Values estimated by a neural network for known or invented materials.

orthorhombic Ca<sub>2</sub>MgTiO<sub>5</sub> in No. 46; ML-DFT-r2SCAN; predicted band gap 2.89 eV